Calculated results with some random noise added

monoclinic HfO2 (space group P21/c), substitutional aluminum on the hafnium sublattice paired with a N_O substitution by approximate HSE06 → binding energy, neutral complex from neutral partners 1.92 eV
4H-SiC, Be on Si's site next to P on C's site by approximate HSE06 → binding energy associated with Be_Si(-2) + P_C(+1) → Be_Si–P_C(-1) 1.42 eV